Machine-learning estimates, not calculations

Task: estimate the ML-r2SCAN+rVV10 result for F-43m ZnTe(110) on Fm-3m KBr(100).
Answer: work of separation 0.16 J/m²

Q: What does ML-r2SCAN+rVV10 give for NiSb(101̄0) (P6₃/mmc) deposited on MoP(101̄0) (P6̄m2)?
A: The work of separation is 1.16 J/m².

Task: estimate the ML-r2SCAN+rVV10 result for V(110) (Im3̄m) deposited on Ar(110) (Fm3̄m) (remark: this method failed a lab check: work of separation).
Answer: work of separation 0.16 J/m²

Task: estimate the ML-r2SCAN+rVV10 result for Ca(100) (Fm3̄m) deposited on RuS₂(100) (Pa3̄) (remark: this method failed a lab check: work of separation).
Answer: work of separation 4.13 J/m²

Q: What does ML-r2SCAN+rVV10 give for Sn-terminated orthorhombic perovskite-structured CaSnO₃(010) covered by Ni(001) (remark: this method failed a lab check: a work of adhesion's change between two substrates)?
A: The work of separation is 2.36 J/m².

Task: estimate the ML-r2SCAN+rVV10 result for TaB₂(101̄1) (P6/mmm) deposited on TbMg(110) (Pm3̄m).
Answer: work of separation 2.7 J/m²

Q: What does ML-r2SCAN+rVV10 give for LuPd(110) (Pm3̄m) deposited on BaF₂(111) (Fm3̄m) (remark: this method failed a lab check: work of separation)?
A: The work of separation is 0.94 J/m².

Task: estimate the ML-r2SCAN+rVV10 result for P63/mmc Mo2GaC(0001) on Fm-3m Ir(110).
Answer: work of separation 6.14 J/m²

Q: What does ML-r2SCAN+rVV10 give for LaAlO₃(011̄2) (R3̄c) deposited on SrTiO₃(100) (Pm3̄m)?
A: The work of separation is 2.12 J/m².

Task: estimate the ML-r2SCAN+rVV10 result for BaNiO₃(101̄0) (P6₃/mmc) deposited on AlN(0001)A (P6₃mc).
Answer: work of separation 1.43 J/m²

Task: estimate the ML-r2SCAN+rVV10 result for YGe₃(001) (Cmcm) deposited on LaSn₃(110) (Pm3̄m).
Answer: work of separation 1.33 J/m²

Task: estimate the ML-r2SCAN+rVV10 result for P63mc MoN(10-10) on Im-3m Ra(100).
Answer: work of separation 1.25 J/m²

Q: What does ML-r2SCAN+rVV10 give for TiAl-terminated antiperovskite-structured Ti₃AlN(111) covered by Fe(110) (remark: this method has passed no lab check, and failed one on pairs that react)?
A: The work of separation is 4.79 J/m².

Task: estimate the ML-r2SCAN+rVV10 result for CrB(111) (Cmcm) deposited on CuAl(101̄) (C2/m).
Answer: work of separation 3.01 J/m²

Q: What does ML-r2SCAN+rVV10 give for P21/c MoO2(010) on Pm-3m TbMg(110)?
A: The work of separation is 3.36 J/m².

Q: What does ML-r2SCAN+rVV10 give for NbN(101̄0) (P6̄m2) deposited on Mo(110) (Im3̄m)?
A: The work of separation is 3.81 J/m².